ML estimates.

When N on S's site in LiInS2 [P1] (in the growth that favours it most) is calculated with ML-r2SCAN+rVV10 with HSE06 band edges (remark: further charges may be stable), the formation energy with the Fermi level at midgap is 2.88 eV.